# A fitted model's guesses for known or invented materials

[an ML model of a dielectric-dependent hybrid + SOC] PbSnO3/KNbO3 heterojunction (substrate: LaScO3(001)) (remark: this method failed a lab check): conduction band offset ΔEc (positive if lower in the first layer) = -0.58 eV
[an ML model of a dielectric-dependent hybrid + SOC] SrHfO3/KNbO3 heterojunction (substrate: SrTiO3(001)) (remark: this method failed a lab check): conduction band offset ΔEc (positive if lower in the first layer) = -3.12 eV
[an ML model of a dielectric-dependent hybrid + SOC] NaTaO3/KTaO3 heterojunction (substrate: KTa0.25Nb0.75O3(001)) (remark: this method failed a lab check): conduction band offset ΔEc (positive if lower in the first layer) = -0.31 eV
[an ML model of a dielectric-dependent hybrid + SOC] β-Al0.75Ga1.25O3/β-Al0.75In0.5Ga0.75O3 on β-Al0.25Ga1.75O3(001) (remark: this method failed a lab check): conduction band offset ΔEc (positive if lower in the first layer) = -0.61 eV
[an ML model of a dielectric-dependent hybrid + SOC] KTaO3/LaScO3 heterojunction (substrate: PbZr0.75Ti0.25O3(001)) (remark: this method failed a lab check): conduction band offset ΔEc (positive if lower in the first layer) = 2.46 eV
[an ML model of a dielectric-dependent hybrid + SOC] β-(In0.25Ga0.75)2O3/β-(Al0.375Ga0.625)2O3 heterojunction (substrate: β-Al1.25In0.25Ga0.5O3(001)) (remark: this method failed a lab check): conduction band offset ΔEc (positive if lower in the first layer) = 1.05 eV
[an ML model of a dielectric-dependent hybrid + SOC] β-(Al0.125Ga0.875)2O3/β-Al0.25In0.5Ga1.25O3 heterojunction (substrate: β-Al1.25In0.25Ga0.5O3(−201)) (remark: this method failed a lab check): conduction band offset ΔEc (positive if lower in the first layer) = -0.26 eV
[an ML model of a dielectric-dependent hybrid + SOC] LaSc0.5In0.5O3/BaHf0.25Ti0.75O3 heterojunction (substrate: BaHf0.25Ti0.75O3(001)) (remark: this method failed a lab check): conduction band offset ΔEc (positive if lower in the first layer) = -3.03 eV
[an ML model of a dielectric-dependent hybrid + SOC] LaGaO3/SrSnO3 heterojunction (substrate: SrTiO3(001)) (remark: this method failed a lab check): conduction band offset ΔEc (positive if lower in the first layer) = -1.74 eV
[an ML model of a dielectric-dependent hybrid + SOC] β-Al0.25In0.5Ga1.25O3/β-In0.25Ga1.75O3 on β-AlIn0.25Ga0.75O3(010) (remark: this method failed a lab check): conduction band offset ΔEc (positive if lower in the first layer) = 0.08 eV
[an ML model of a dielectric-dependent hybrid + SOC] β-(Al0.75In0.25)2O3/β-(Al0.625Ga0.375)2O3 heterojunction (substrate: β-Al0.25In0.25Ga1.5O3(010)) (remark: this method failed a lab check): conduction band offset ΔEc (positive if lower in the first layer) = 0.42 eV
[an ML model of a dielectric-dependent hybrid + SOC] SrSnO3/SrZrO3 heterojunction (substrate: KTaO3(001)) (remark: this method failed a lab check): conduction band offset ΔEc (positive if lower in the first layer) = 1.64 eV
[an ML model of a dielectric-dependent hybrid + SOC] β-Al1.25In0.5Ga0.25O3/β-Al1.25In0.25Ga0.5O3 heterojunction (substrate: β-Ga2O3(001)) (remark: this method failed a lab check): conduction band offset ΔEc (positive if lower in the first layer) = 0.22 eV
[an ML model of a dielectric-dependent hybrid + SOC] K0.5Ag0.5Nb0.5Sb0.5O3/NaNbO3 heterojunction (substrate: SrSnO3(001)) (remark: this method failed a lab check): conduction band offset ΔEc (positive if lower in the first layer) = -0.77 eV
[an ML model of a dielectric-dependent hybrid + SOC] PbHf0.5Ge0.5O3/Sr0.5Pb0.5Zr0.25Ti0.75O3 heterojunction (substrate: K0.5Na0.5TaO3(001)) (remark: this method failed a lab check): conduction band offset ΔEc (positive if lower in the first layer) = -0.32 eV
[an ML model of a dielectric-dependent hybrid + SOC] BaZrO3/PbSnO3 on YScO3(001) (remark: this method failed a lab check): conduction band offset ΔEc (positive if lower in the first layer) = -1.24 eV